# Surrogate-model predictions for possibly hypothetical materials

Ge–Te–S glass (16 at.% Ge, 23 at.% Te and 61 at.% S) by ML-DFT-HSE06 (remark: a learned potential made the glass) -> estimated gap without tail states 2.2 eV
Cu2GeS3 in Cc, at 300 K by ML-DFT-r2SCAN -> isotopically pure lattice thermal conductivity 6 W/(m K)
Sc₂B₂O(01-18) in R-3m, #166 by ML-DFT-r2SCAN -> work function 3.1 eV
Nb(110) on top of CaTiO₃(001) by ML-r2SCAN+rVV10 with HSE06 band edges -> electron barrier 0.0 eV
Ba6BiAu2I3 in C2/m by ML-r2SCAN+rVV10 -> formation energy -1.3 eV per atom
Li₃Ti₄Fe₆Ir₈ in C2/c, #15 by ML-DFT-PBEsol -> formation energy -0.4 eV per atom
V₃Mo₈ in C2/m, #12 by ML-DFT-r2SCAN -> plasma frequency 6.6 eV
monolayer SnS/Pd(110) by ML-r2SCAN+rVV10 with HSE06 band edges (remark: this method failed a lab check) -> electron barrier 0.9 eV
antifluorite K₂S(111)/triclinic HfZrO₄(001) [baddeleyite (001)] interface, lattice match 2 by ML-r2SCAN+rVV10 (remark: this method failed a lab check) -> work of separation 0.5 J/m²
GaSb/GaAs grown on InP(001) by ML-HSE06 + spin-orbit coupling (remark: this method failed a lab check) -> hole barrier from the first layer into the second 0.7 eV
BaRa2Ag3Po3F3 in P4/nmm by ML-r2SCAN+rVV10 -> hole mass 0.5 m_e
V₃Ni₄ in I4/mmm, #139 by ML-DFT-r2SCAN -> estimated band gap 0.0 eV
ZnSc₂O₄ in C2/m, #12 by ML-DFT-HSE06 -> estimated band gap 4.8 eV
GaTaO4 in P2/c, F on O's site by ML-r2SCAN with HSE06 band edges (remark: further charges may be stable) -> transition level above valence band (+1/0) 4.5 eV
amorphous Ga0.9Ta0.1O1.6 on InAs by ML-r2SCAN with hybrid band edges (remark: a learned potential made the glass; this method failed a lab check) -> electron barrier 1.6 eV
Ta₄Fe₄Si₇(310) in I4/mmm, #139 by ML-DFT-r2SCAN -> surface energy 2.3 J/m²
Hf₂PdCu₃Al₂ in P3m1, #156 by ML-DFT-r2SCAN -> plasma frequency 3.4 eV
KNbO3/BaSnO3 on PrGaO3(001) by an ML model of a dielectric-dependent hybrid + spin-orbit coupling (remark: this method failed a lab check) -> electron barrier from the first layer into the second 0.4 eV
LaPt₂ on H-terminated diamond(110) by ML-DFT-r2SCAN -> interface energy 0.2 J/m²
La2Zn3Sn2Pd5C12 in P-1 by ML-DFT-r2SCAN -> shear modulus 49 GPa
V₃Pd on AlGaN₂(0001) by ML-DFT-r2SCAN -> interface energy 0.6 J/m²
VZr₂Ir₃(10-12) in P-3m1, #164 by ML-DFT-r2SCAN -> work function 4.1 eV
Mg₆CuSb₂ in P222₁, #17, Mg vacancy diffusion, path: the easiest by ML-r2SCAN+rVV10 on a learned potential's paths -> migration barrier 0.4 eV
In₃PO₄ in P6₃, #173, Mg-for-In substitution by ML-r2SCAN with HSE06 band edges (remark: further charges may be stable) -> transition level above valence band (0/-1) 0.7 eV
Al₂GeO(101) in I-42d, #122 by ML-DFT-r2SCAN -> surface energy 0.6 J/m²
amorphous Hf2Y2O7 on Si by ML-r2SCAN with hybrid band edges (remark: a learned potential made the glass; this method failed a lab check) -> electron barrier 1.6 eV
CuAl₂ on β-Ga₂O₃(001) by ML-r2SCAN with HSE06 band edges (remark: this method failed a lab check) -> electron barrier -0.1 eV
BiSnSiPS₆ in R3, #146 by ML-DFT-r2SCAN -> shear modulus 9 GPa
Ni–Ta–W glass (75 at.% Ni, 13 at.% Ta and 12 at.% W) by ML-DFT-r2SCAN (remark: a learned potential made the glass; the modulus is about 15% above a fully relaxed glass's) -> Young's modulus 150 GPa
Cr₅B₂Sb₃S₉O₆ in C2/c, #15, Cr-on-Sb antisite defect by ML-r2SCAN+rVV10 with HSE06 band edges (remark: further charges may be stable) -> transition level above valence band (0/-1) 1.4 eV
β-Ga2O3/β-Al1.5Ga0.5O3 on β-Ga2O3(010) by an ML model of a dielectric-dependent hybrid + spin-orbit coupling (remark: this method failed a lab check) -> electron barrier from the first layer into the second 1.5 eV
SrBaHf2In4 in R-3m by ML-DFT-r2SCAN -> bulk modulus 49 GPa